A fitted model's guesses (not simulated directly):

We ran ML-LDA on the (151) surface of CaInSn4 [Cmmm] and found that its workfunction is 3.97 eV.
We ran ML-r²SCAN on YTa3GeRu2Au6 [Cm] and found that its formation energy is -0.33 eV per atom.
When 1L-PtS<sub>2</sub> on a ZrSiSe electrode is calculated with ML-r²SCAN+rVV10, the W<sub>ad</sub> (unrelaxed) is 0.28 J m-2.
We ran ML-RPBE on a (01-18)-oriented surface of Hf<sub>3</sub>YN<sub>4</sub> [R-3m] and found that its energy of adsorption of CH<sub>3</sub> (GGA-RPBE) is 0.24 eV.
When amorphous Al41Rh33Sr26 oxide is calculated with ML-r²SCAN (remark: a learned potential made the glass), the estimated energy gap including band tails is 2.94 eV.
We ran ML-r²SCAN+rVV10 with HSE06 band edges on V(110) on YAlO3(100) (orthorhombic perovskite structure) and found that its E<sub>c</sub> − E<sub>F</sub> at the interface is 2.53 eV.
We ran ML-HSE06 on the S<sub>Br</sub> defect in Cu<sub>2</sub>ScAlBr<sub>4</sub> [P-3m1] (remark: further charges may be stable) and found that its charge-state transition level (1+/0) referenced to the VBM is 0.08 eV.
When Mg on ZnTe(110) is calculated with ML-r²SCAN, the specific interface energy γ<sub>i</sub> is -0.39 J m-2.
We ran ML-r²SCAN+U+rVV10 on CsLi<sub>2</sub>CoO<sub>6</sub> [I4<sub>1</sub>/amd] and found that its estimated bandgap is 1.23 eV.
We ran ML-r²SCAN on Ca2Ag3Zn2 [C2/m] and found that its estimated bandgap is 0.00 eV.
When the O<sub>i</sub> defect in C<sub>11</sub>H<sub>8</sub>O<sub>4</sub> [P-1] is calculated with ML-HSE06 (remark: further charges may be stable), the charge-state transition level (1+/0) referenced to the VBM is 0.43 eV.
We ran ML-r²SCAN on MgZnCl4O12 [Pa-3] and found that its estimated bandgap is 5.62 eV.
When the (0001) surface of MoRu3 [P63/mmc] is calculated with ML-r²SCAN, the workfunction is 4.67 eV.
When RbCl(100) (Fm-3m)/Bi<sub>2</sub>MoO<sub>6</sub>(100) (Pca2<sub>1</sub>) is calculated with ML-r²SCAN+rVV10 with HSE06 band edges, the valence band discontinuity ΔE<sub>v</sub> (positive if higher in RbCl) is -0.61 eV.
We ran ML-r²SCAN with hybrid band edges on an a-Nd<sub>0.6</sub>La<sub>0.4</sub>O<sub>0.91</sub>N<sub>0.39</sub>/1L-WSe<sub>2</sub> stack (remark: a learned potential made the glass; this method failed a lab check; 4f levels left out) and found that its CBO (Nd<sub>0.6</sub>La<sub>0.4</sub>O<sub>0.91</sub>N<sub>0.39</sub> minus WSe<sub>2</sub>) is 1.92 eV.
We ran ML-r²SCAN on Rb<sub>2</sub>Na<sub>2</sub>Gd<sub>4</sub>Nb<sub>2</sub>O<sub>13</sub> [C2/c] and found that its CBM effective mass is 9.7 m₀.